Predictions of a model fitted to DFT for possibly hypothetical materials (not calculations)

| Compound | Symmetry | Case | Method | Remark | Result |
|---|---|---|---|---|---|
| Sr2Ga2Hg | P4/mbm | - | ML-r2SCAN+rVV10 | - | E_form -0.49 eV atom⁻¹ |
| SmPd2Ge2 | I4/mmm | - | ML-DFT (r2SCAN) | - | rigidity modulus 43.3 GPa |
| Ta2Ni3S8 | Pbam | Pr on Ni's site | ML-r2SCAN with HSE06 band edges | further charges may be stable; 4f levels left out | ε(+1/0) − E_v 0.91 eV |
| VCl2 homobilayer | - | - | ML-r2SCAN+rVV10 | this method failed a lab check | work of adhesion (W_ad) 0.203 J m-2 |
| KCdScTe3 | Cmcm | (130) surface | ML-r2SCAN+rVV10 | - | specific surface energy 0.37 J m-2 |
| Cs4CeAgGe2Cl13 | P-1 | - | ML-r2SCAN+rVV10 | - | m_e* 23.5 mₑ |
| PbTiO3–KNbxSb1−xO3 (x = 0.5) heterointerface on Sr0.5Pb0.5ZrO3(001) | - | - | an ML model of a dielectric-dependent hybrid + SOC | this method failed a lab check | conduction band discontinuity ΔE_c (positive if higher in KNb0.5Sb0.5O3) 0.43 eV |
| HfNp2O8 | C2/c | - | ML-DFT (r2SCAN) | without LO-TO splitting | highest Γ-point phonon frequency 843 1/cm |
| ZrO2(101) (P4_2/nmc)/NaLuS2(0001) (R-3m) interface | - | - | ML-r2SCAN+rVV10 with HSE06 band edges | - | valence band discontinuity ΔE_v (positive if higher in ZrO2) -4.06 eV |
| amorphous Al–Ca–O–N (29 at.% Al, 20.2 at.% Ca, 24.9 at.% O and 25.9 at.% N) | - | - | ML-r2SCAN+rVV10 | a learned potential made the glass | ρ 2.96 g/cm3 |
| Cu2ZnSnO2Se2 | Fmm2 | - | ML-r2SCAN+rVV10 | without LO-TO splitting | highest Γ-point phonon frequency 520 1/cm |
| Fe4Al2GeSi2 | C2/m | (20-1) surface | ML-DFT (r2SCAN) | - | C adsorption energy (r2SCAN) 2.32 eV |